Surrogate-model predictions

[estimated r2SCAN+rVV10] HoRh(100) on LiRhO2(10-14) (remark: this method failed a lab check: work of separation): work of separation per unit area = 3.5 J/m²